# Approximate values from a learned model (not first-principles results)

formula & symmetry & case & method & remark & result \\
\hline
rhombohedral Gd₂Te₂Se & R3̄m & - & ML-r²SCAN and r²SCAN+rVV10 & - & total (electronic + ionic) dielectric constant 17 \\
orthorhombic MgNb₈O₁₄ & Pbam & - & ML-DFT-r2SCAN & - & predicted band gap Eg 0.3 eV \\
Bi2Al4O9 & Pbam & F on O's site & ML-r²SCAN with HSE06 band edges & further charges may be stable & transition level ε(+1/0) measured from the VBM 3.6 eV \\
Li2Ca2MgSn2Te6 & R-3m & - & ML-r²SCAN+rVV10 & - & heat of formation -1.1 eV atom⁻¹ \\
orthorhombic Rb₂Se₂S & Cmc2₁ & (0 1 0) surface plane, from the bulk band edges & ML-r²SCAN+rVV10 & - & ionization potential (IP) 3.8 eV \\
Be & P63/mmc & dilute Cr solute & ML-DFT-r2SCAN & - & solution energy relative to the elemental solute 0.7 eV \\
monoclinic UTe₂Cl₂ & C2/m & - & ML-r²SCAN+rVV10 & - & electron effective mass 1.5 mₑ \\
trigonal Sc₃TaGa₂Ir₄ & P3m1 & (011̄3) surface plane & ML-DFT-r2SCAN & - & surface energy σ 1.9 J m⁻² \\
PbBi₂Se₄ (2L) & - & - & ML-r²SCAN+rVV10 & this method failed a lab check & separation work 0.29 J m⁻² \\
monoclinic ZnBe₄Se₄S & P2₁ & (1 0 2) surface plane & an ML model of the study of adsorption in HSE06 (starting from r²SCAN's structures) & - & F adsorption energy (HSE06) 0.7 eV \\
orthorhombic Na₂MgI₄ & Pnma & - & ML-r²SCAN+rVV10 & - & shear modulus of elasticity 6 GPa \\
AgNbO₃/Na₀.₅K₀.₅NbO₃ heterostructure on Ba₀.₅Sr₀.₅HfO₃(001) & - & - & an ML model of a dielectric-dependent hybrid+SOC & this method failed a lab check & valence band lineup (AgNbO₃ measured from K₀.₅Na₀.₅NbO₃) 0.4 eV \\
amorphous La₂O₃–SiO₂–TiO₂ (33.3 mol% La₂O₃, 60 mol% SiO₂, 6.7 mol% TiO₂) & - & - & ML-DFT-r2SCAN & a learned potential made the glass & predicted electronic gap counting tail states 4.0 eV \\
tetragonal NbHf₂PdN & I4/mcm & - & ML-r²SCAN, quasi-harmonic to first order & - & direction-averaged linear expansion coefficient αL(300 K) computed with the r2SCAN functional 7 ppm/K \\
β-Al₀.₂₅In₀.₂₅Ga₁.₅O₃/β-In₀.₅Al₀.₅GaO₃ heterostructure on β-Al₁.₂₅In₀.₅Ga₀.₂₅O₃(010) & - & - & an ML model of a dielectric-dependent hybrid+SOC & this method failed a lab check & valence band lineup (β-Al₀.₂₅In₀.₂₅Ga₁.₅O₃ measured from β-Al₀.₅In₀.₅GaO₃) -0.2 eV \\
trigonal Ti₂Ru₃Ga & P3̄m1 & - & ML-DFT-HSE06 & - & predicted band gap Eg 0.0 eV \\
orthorhombic Fe₃NiAl₄ & Pmmm & (0 1 0) surface plane & ML-DFT-r2SCAN & - & WF 4.6 eV \\
amorphous Si₀.₆₇Sc₀.₃₃O₁.₅₅N₀.₁₉ & - & - & ML-DFT-r2SCAN & a learned potential made the glass & predicted electronic gap counting tail states 3.6 eV \\
orthorhombic Y₃ScSe₄ & Cmmm & (1 3 1) surface plane & ML-r²SCAN+D4 & - & surface energy σ 0.6 J m⁻² \\
La3S3BrCl2O12 & C2/m & - & ML-DFT-r2SCAN & - & hole mass 4 mₑ \\
orthorhombic NiRhSi₂ & Pmn2₁ & - & ML-DFT-r2SCAN & - & predicted band gap Eg 0.0 eV \\
monoclinic B₂Po₂O₇ & C2/m & B–Po antisite pair, charge: 0 & ML-DFT-r2SCAN & - & formation energy of a close antisite pair 2.9 eV \\
ScCu₂Ga/AlAs(001) contact & - & - & ML-DFT-r2SCAN & - & interfacial energy γ 0.2 J m⁻² \\
cubic Ag₈TeIr₂O₇ & Fm3̄m & - & ML-r²SCAN, with HSE06's ε∞ & - & total (electronic + ionic) dielectric constant 14 \\